Crystal	Space group	Theory	Energy of formation [eV per atom]
CaPt15S2	Pmmm	ML-r2SCAN meta-GGA	-0.2